Estimated by a model fitted to DFT

| Formula | Method | Remark | Work of separation [J/m²] |
|---|---|---|---|
| film of orthorhombic MgSiN2(100) on cubic KBr(100) | ML-estimated r2SCAN+rVV10 | - | 0.41 |
| film of palmierite-type Sr3V2O8(01-15) on tetragonal AgAuF4(100) | ML-estimated r2SCAN+rVV10 | - | 0.7 |
| Im-3 IrAs3(110) on P212121 BaGeO3(001) | ML-estimated r2SCAN+rVV10 | - | 0.72 |
| film of orthorhombic Y3Ge5(011) on orthorhombic CaZrO3(010) | ML-estimated r2SCAN+rVV10 | this method failed a lab check: work of separation | 1.62 |
| film of cubic AcH2(110) on TiSi2(001) (Fddd) | ML-estimated r2SCAN+rVV10 | - | 1.62 |
| R-3m HgIn(01-12) on P213 PtAl(100) | ML-estimated r2SCAN+rVV10 | - | 1.76 |
| film of hexagonal MnSb(10-10) on tetragonal Si3Ge(110) [diamond structure (100)] | ML-estimated r2SCAN+rVV10 | this method failed a lab check: work of separation | 1.73 |
| Pnma NiSi(111) on I4/mcm Ta5Si3(101) | ML-estimated r2SCAN+rVV10 | - | 4.29 |